Formula, Space group, Theory, Shear elastic modulus [GPa]
Zr3Al2O2, I4/mmm, ML-r²SCAN, 71